ML-DFT-r2SCAN predicts that tetragonal CuGe₃Ir₄La₂ (P4̄m2) has an interband contribution to ε2 at 1.25 eV of 27.1.
ML-DFT-r2SCAN predicts that Ta2ReNi (Immm) has an interband contribution to ε2 at 1.25 eV of 32.5.
ML-DFT-r2SCAN predicts that PrMg2In2Rh (Cmcm) has an interband contribution to ε2 at 1.25 eV of 28.4.
ML-DFT-r2SCAN predicts that hexagonal CScSnZr (P6₃mc) has an interband contribution to ε2 at 1.25 eV of 22.6.
ML-DFT-r2SCAN predicts that hexagonal PdYZn (P6₃/mmc) has an interband contribution to ε2 at 1.25 eV of 22.8.
ML-DFT-r2SCAN gives orthorhombic AlNb₂Ti₂ (Cmc2₁) an interband contribution to ε2 at 1.25 eV of 42.7.
ML-DFT-r2SCAN gives cubic Al₂La (Fd3̄m) an interband contribution to ε2 at 1.25 eV of 39.2.
ML-DFT-r2SCAN predicts that orthorhombic Au₆GeLi₅ (Immm) has an interband contribution to ε2 at 1.25 eV of 32.2.